Estimates, from a fitted model

Columns: ML-estimated characteristic Debye temperature [K]; ML-estimated average volume per atom [Å³]
cubic V₀.₂Ta₀.₈ [Im3̄m, #229]: 256 17.30
Cd₁.₀₁Co₀.₄₉₅Pd₀.₄₇₅₂Au₀.₀₁₉₈: 253 16.21
Hf₀.₉₇Se₀.₀₈S₁.₉₂: 232 22.5
YCu2Bi2S2O4: 259 15.89
Fe₁.₀₄Te₀.₄₁Se₀.₅₉: 196 20.0
LaSGe: 303 23.7
Co₄Sn₁₃O₃: 271 19.17
YNi₂Ge₂: 349 16.02
Al₁.₀₁Co₀.₄₉₅Ni₀.₄₂₀₈Pd₀.₀₇₄₂: 515 12.13
LaSe3: 216 26.0
LaPt₀.₇Si₁.₃: 287 21.4
Au₀.₂Pt₀.₈Te₂: 199 24.9
YSrZnO₄: 442 13.77
Y₂B₆Rh₂₁: 360 13.08
CuCrSe4 [P2/m]: 252 19.92
Ag₀.₇₉Sn₀.₂₁: 192 18.17
Sr2CuTe0.07W0.93O6: 362 12.37
tetragonal Sr₂Co₃P₂O₂ [I4/mmm, #139]: 331 15.26
Tb₃Hf₄Sn₃Ru₆C₅: 310 15.92